Estimates, from a fitted model

For each compound: ML-estimated point of fusion [K]; ML-estimated enthalpy of formation from the elements [eV/atom]; ML-estimated volume per atom [Å³ per atom]
SFe₂ is 1279 -0.32 12.85
Gd₄Tl₁₂S₁₃ (I4̄3m, no. 217) is 1051 -1.01 26.9
Cr₅TePd₂Rh₆ is 1570 -0.22 14.46
Y4SiO8 is 2425 -3.81 13.27
MnGa₂SiSe₆ is 1155 -0.74 24.6
Tl2S3 is 663 -0.24 25.8
Na₂ZnGeS₄ (Pmn2₁, no. 31) is 1086 -1.01 22.5
RbErMgTe₃ is 1390 -1.38 34.8
Y₃HfI₁₃ is 967 -1.44 40.9
Nb2S5 is 1345 -0.98 20.0
KErCu₂Se₄ is 1146 -1.06 22.9
ZrAu₃ is 1759 -0.55 17.73
Yb₃Si₈ is 1421 -0.43 17.41
SrLi₂ is 547 -0.02 33.1
HgGe is 458 0.08 22.4
K₃YbPd₆ is 1181 -0.30 21.3
ZrMnAl₂F₁₂ is 1176 -3.73 12.90
YCd₃CuP₃Se₁₁ is 1065 -0.62 25.2
HfPt2 is 2415 -1.07 16.83
EuCd₂ is 1002 -0.37 27.7
Cl2O3 is 257 0.01 17.39
NaPtF₃ is 929 -1.89 13.67
Zr₂In is 1916 -0.39 22.3
AgPd₃Sb₂ is 1126 -0.41 17.88
RbCo₂Br₃ is 773 -0.95 28.3
TbDy2Br3Cl6 is 967 -2.44 29.6
YbMn₂ is 1282 -0.10 18.07
Hf₃Pt₄ is 2179 -1.11 17.56
PtNi₂ is 1733 -0.09 12.45
Li₄Ga₂Bi₆Ir₅ is 1110 -0.30 19.24
K₃TbI₆ is 898 -1.67 44.4
Ba₂ErBr₇ (P2₁/c, no. 14) is 1085 -2.44 33.1